Properties predicted by machine learning (not first-principles results):

ML-DFT (r2SCAN) run on tetragonal AgMg4La5 [P4/mmm] finished: plasma frequency = 2.98 eV
ML-DFT (r2SCAN) run on orthorhombic Rh2Pd2Ni5Cr2 [Imma] finished: plasma frequency = 3.80 eV
ML-DFT (r2SCAN) run on monoclinic Sn4Fe2Y3 [C2/m] finished: plasma frequency = 1.82 eV
ML-DFT (r2SCAN) run on Ca6MgIn3 [P21/m] finished: plasma frequency = 1.83 eV
ML-DFT (r2SCAN) run on tetragonal Pt2Pd2Ni7Ti3Sc6 [P4/mbm] finished: plasma frequency = 2.85 eV
ML-r2SCAN, from the Fermi surface run on tetragonal ZrMg6Sc2 [P4/nmm] finished: mean plasma frequency = 3.40 eV
ML-DFT (r2SCAN) run on orthorhombic Sn8NiTi4 [Pmm2] finished: plasma frequency = 2.27 eV
ML-DFT (r2SCAN) run on tetragonal BiAu2Zn3 [P4/mmm] finished: plasma frequency = 7.71 eV
ML-DFT (r2SCAN) run on CrCo2Pt9 [P212121] finished: plasma frequency = 3.70 eV
ML-DFT (r2SCAN) run on orthorhombic AlEr2Te [Cmcm] finished: plasma frequency = 2.91 eV
ML-DFT (r2SCAN) run on monoclinic Zn2AuBa6 [C2/m] finished: plasma frequency = 2.03 eV
ML-DFT (r2SCAN) run on tetragonal Sn4GaPd3La2 [P-4m2] finished: plasma frequency = 4.18 eV
ML-DFT (r2SCAN) run on orthorhombic Pb4Rh5Fe [Ibam] finished: plasma frequency = 2.70 eV
ML-DFT (r2SCAN) run on orthorhombic Ta8B11 [Cmcm] finished: plasma frequency = 4.84 eV
ML-DFT (r2SCAN) run on hexagonal Zr15Y5Sb3As9 [P6_3/mmc] finished: plasma frequency = 2.03 eV
ML-DFT (r2SCAN) run on monoclinic Hf4Cu2As3Pd18 [C2/m] finished: plasma frequency = 2.81 eV
ML-DFT (r2SCAN) run on UPtGe [Pnma] finished: plasma frequency = 1.31 eV
ML-r2SCAN+rVV10 run on monoclinic CuMn3Sr8Te4Se20 [C2/m] finished: plasma frequency = 1.78 eV
ML-DFT (r2SCAN) run on Y9ErTiGe7 [R-3m] finished: plasma frequency = 1.49 eV
ML-DFT (r2SCAN) run on orthorhombic AuAcZr [Pbca] finished: plasma frequency = 2.14 eV
ML-r2SCAN+U run on CeBi2O4Te [P4/mmm] finished: plasma frequency = 1.69 eV
ML-r2SCAN+rVV10, from the Fermi surface run on tetragonal Zn2Sn2Ir [I4_1/amd] finished: mean plasma frequency = 4.27 eV
ML-DFT (r2SCAN) run on trigonal Cu4Pt7Rh [P-3m1] finished: plasma frequency = 6.52 eV
ML-DFT (r2SCAN) run on cubic Ga5InBa12 [Fm-3m] finished: plasma frequency = 1.28 eV